A fitted model's guesses for known or invented materials (not first-principles results).

With ML-r2SCAN, we obtain for tetragonal FeInTe2 (space group P4/mmm) a plasma frequency of 2.45 eV.
With ML-r2SCAN, we obtain for tetragonal BaCo3Hf8Pd6 (space group P4/mmm) a plasma frequency of 3.14 eV.
With ML-r2SCAN, we obtain for cubic In4PdSc (space group F-43m) a plasma frequency of 3.90 eV.
Calculations on monoclinic Co2CuPt8 (space group C2/m) with ML-r2SCAN yield a plasma frequency of 3.86 eV.
With ML-r2SCAN+rVV10, we obtain for hexagonal BrLa5Si3 (space group P6_3/mcm) a plasma frequency of 1.59 eV.
Calculations on trigonal Li6N6UZr2 (space group P-31m) with ML-r2SCAN yield a plasma frequency of 1.95 eV.
With ML-r2SCAN, we obtain for orthorhombic MoPd5Pt2 (space group Pbam) a plasma frequency of 3.47 eV.
With ML-r2SCAN, we obtain for rhombohedral Ba6O2Se (space group R-3) a plasma frequency of 1.29 eV.
With ML-r2SCAN, we obtain for orthorhombic PdPt6Si (space group Cmmm) a plasma frequency of 4.98 eV.
With ML-r2SCAN, we obtain for orthorhombic CoRh14Zn (space group Amm2) a plasma frequency of 3.87 eV.
With ML-r2SCAN, we obtain for CaIrPdGe2 (space group P4/nmm) a plasma frequency of 4.34 eV.
With ML-r2SCAN, we obtain for orthorhombic Co2RhTi6 (space group Immm) a plasma frequency of 1.85 eV.
With ML-r2SCAN, we obtain for Y2PdIrIn4 (space group Amm2) a plasma frequency of 3.92 eV.
Calculations on tetragonal Co5Mg2S2Si (space group P4/mbm) with ML-r2SCAN yield a plasma frequency of 2.50 eV.
With ML-r2SCAN, we obtain for orthorhombic AlCaCu2Ru6Ti4 (space group Pmmn) a plasma frequency of 3.08 eV.
With ML-r2SCAN, we obtain for Sc16Ti3Ge4Pd2Ru3 (space group Immm) a plasma frequency of 1.39 eV.
Calculations on monoclinic B3Ba2Cu12Sm3Zn22 (space group C2/m) with ML-r2SCAN yield a plasma frequency of 3.33 eV.
Calculations on monoclinic Cu2In5Zr4 (space group C2/m) with ML-r2SCAN yield a plasma frequency of 2.54 eV.
Calculations on tetragonal Au3Ca2FeGeMoSi2 (space group I4/mmm) with ML-r2SCAN yield a plasma frequency of 2.75 eV.
Calculations on cubic Ni4ScZn (space group F-43m) with ML-r2SCAN yield a plasma frequency of 3.82 eV.
Calculations on tetragonal ordered Mg3Ta0.5Nb0.5N2O2 (space group P4/mmm) with ML-r2SCAN yield a plasma frequency of 4.00 eV.
Calculations on hexagonal HfMnZn4 (space group P6/mmm) with ML-r2SCAN yield a plasma frequency of 3.96 eV.
Calculations on CuTiN (space group Pnma) with ML-r2SCAN yield a plasma frequency of 1.98 eV.
Calculations on rhombohedral AgCu3Se3 (space group R-3) with ML-r2SCAN yield a plasma frequency of 2.88 eV.
Calculations on HfZr3N2 (space group R-3m) with ML-r2SCAN+rVV10 yield a plasma frequency of 3.31 eV.
Calculations on monoclinic Cu14MoRe (space group Cm) with ML-r2SCAN yield a plasma frequency of 3.51 eV.
With ML-r2SCAN, we obtain for orthorhombic Al4PtRu3 (space group Pmmm) a plasma frequency of 5.76 eV.
With ML-r2SCAN, we obtain for orthorhombic Ag2MnS4Sr (space group I222) a plasma frequency of 1.30 eV.
With ML-r2SCAN, we obtain for tetragonal AlC2InSr (space group P4/nmm) a plasma frequency of 3.12 eV.
With ML-r2SCAN, we obtain for cubic BiGa4Tl (space group F-43m) a plasma frequency of 7.53 eV.
With ML-r2SCAN+rVV10, we obtain for orthorhombic KSb2SnYb (space group Pmma) a plasma frequency of 2.01 eV.
With ML-r2SCAN, we obtain for trigonal Er3SSb2 (space group P-31m) a plasma energy in r2SCAN of 3.55 eV.